# Predictions of a model fitted to DFT for real and hypothetical materials (not first-principles results)

| Crystal | Space group | Case | Method | Remark | Result |
|---|---|---|---|---|---|
| PbHfO3/Ba0.5Sr0.5ZrO3 on PbSnO3(001) | - | - | an ML model of a dielectric-dependent hybrid with spin–orbit coupling | this method failed a lab check | conduction band offset ΔE_c (positive if lower in PbHfO₃) 0.91 eV |
| amorphous B-Si-H (21 at.% Si and 17 at.% H, balance B, density 1.640 g/cm³) | - | - | ML-r2SCAN+rVV10 | a learned potential made the glass | E 83 GPa |
| Ba₃NiTe₄Mo₅O₁₄ | R3̄c | - | ML-hybrid DFT (HSE06) | - | estimated energy band gap 1.17 eV |
| Mg₃NiPt₁₂ | P4/mmm | - | ML-r2SCAN, quasi-harmonic to first order | - | average linear CTE at 300 K (r2SCAN) 10.4 ppm/°C |
| Ir(001) deposited on orthorhombic perovskite-structured YAlO₃(010) | - | - | ML-r2SCAN+rVV10 with HSE06 band edges | - | φ_Bn 4.30 eV |
| Ag(111) deposited on antifluorite-structured Na₂O(111) | - | - | ML-r2SCAN+rVV10 with HSE06 band edges | - | φ_Bn 2.49 eV |
| InN | P6₃mc | As_In | ML-hybrid DFT (HSE06) | further charges may be stable | (+/0) donor level above the valence band 0.73 eV |
| Cr₂Ge₃O₁₂ | I4̄ | (100) surface | ML-DFT (r2SCAN) | - | ionisation energy 8.35 eV |
| Re(0001) [P6₃/mmc] deposited on TiSi₂(001) [Cmcm] | - | - | ML-r2SCAN+rVV10 | this method failed a lab check | W_sep 4.54 J/m² |
| SrMg₂O₃ | Cmc2₁ | - | ML-r2SCAN, quasi-harmonic to first order | - | average linear CTE at 300 K (r2SCAN) 7.2 ppm/°C |
| Ba₃Al₃N₅ | R3̄c | - | ML-r2SCAN and r2SCAN+rVV10 | - | static k value 20.1 |
| ScAl₂N₃ | Cmc2₁ | - | ML-DFT-LDA | - | K_0 188 GPa |
| Si(001) covered by V₃Pd, with In segregation | - | - | ML-r2SCAN with HSE06 band edges | this method failed a lab check | φ_Bn 0.49 eV |
| Cu4RhAu | P4/mmm | - | ML-DFT (r2SCAN) | - | estimated energy band gap 0.00 eV |
| In0.0625Ga0.9375P/Al0.5Ga0.5As on In0.25Ga0.75As(001) | - | - | ML-HSE06 with spin–orbit coupling | this method failed a lab check | conduction band offset ΔE_c (positive if lower in In₀.₀₆₂₅Ga₀.₉₃₇₅P) 0.35 eV |
| Ge(111) covered by Mg₃La | - | - | ML-DFT (r2SCAN) | - | γ_int -0.80 J/m² |
| GaP(001) covered by ZrNi₂Ga | - | - | ML-DFT (r2SCAN) | - | γ_int 0.32 J/m² |
| Sr₂Y₂Al₁₅ | R3̄m | (101̄1) surface | ML-DFT (r2SCAN) | - | WF 3.55 eV |
| HgSrU₂O₆F | Pc | at a temperature of 300 K | ML-DFT (r2SCAN) | - | isotopically pure κ_ph 1.50 W/(m K) |
| KCu₂NbSe₄ | Ama2 | Cl_Se | ML-DD-RSH-CAM | further charges may be stable | (+/0) donor level above the valence band 1.65 eV |
| Hf₂GeSi | P2₁/m | Ge vacancy diffusion, path: the easiest | ML-r2SCAN on a learned potential's paths | - | diffusion barrier 0.91 eV |
| K₂BiScSe₄ | I4/mcm | - | ML-r2SCAN+rVV10 | - | K_0 37.2 GPa |
| CuTe2PdO6 | Pnn2 | - | ML-r2SCAN+rVV10 | - | hole effective mass m_p* 4.7 m0 |
| P-3m1 BaMg2P2(0001) on Imm2 SrSi6N8(100) | - | - | ML-r2SCAN+rVV10 with HSE06 band edges | - | valence band offset ΔE_v (positive if lower in SrSi₆N₈) 1.27 eV |